orthorhombic CaMgNCl [Pbca], (101) surface by ML-r2SCAN+rVV10 -> IP 3.71 eV
orthorhombic MnGaFeGe [Cmcm] by ML-r²SCAN -> shear modulus G 56 GPa
orthorhombic Fe2Ni6Pd3Pt11 [Pmmm] by ML-r²SCAN -> bare plasma frequency ωpl 5.16 eV
rhombohedral AlSnSe [R-3m], (11-20) surface by ML-r2SCAN+rVV10 -> γ_surf 0.55 J/m2
β-Ga2O3–β-Ga0.75Al1.25O3 heterointerface on a (001) β-Al1.25In0.25Ga0.5O3 substrate by an ML model of a dielectric-dependent hybrid with spin–orbit coupling (remark: this method failed a lab check) -> valence band offset Ev(β-Ga2O3) − Ev(β-Al1.25Ga0.75O3) 0.19 eV
Au(001) on top of LaPO4(001) (monazite type) by ML-r2SCAN+rVV10 with HSE06 band edges -> φBn 3.89 eV
Na3C2As [Cmm2] by ML-r²SCAN -> shear modulus G 20.6 GPa
monoclinic Na3Ca3Y2Be3Sb7 [P21/m] by ML-r2SCAN+rVV10 -> average electron effective mass 0.45 m_0
hexagonal Zr17Ir2Ru2Rh [P-6m2], (11-20) surface by ML-GGA-PBEsol -> E_vac − EF 3.43 eV
Nb0.8B0.2O2.3 on top of GaN by ML-r2SCAN with hybrid band edges (remark: a learned potential made the glass; this method failed a lab check) -> conduction band offset (CBO, Nb0.8B0.2O2.3 minus GaN) 0.82 eV
Ag2VO2(SbO4) [P-1], N on O's site by ML-r2SCAN with HSE06 band edges (remark: further charges may be stable) -> charge-state transition level (0/1-) referenced to the VBM 1.37 eV
rhombohedral LaPt3 [R-3m], (01-18) surface by ML-r²SCAN -> E_vac − EF 3.90 eV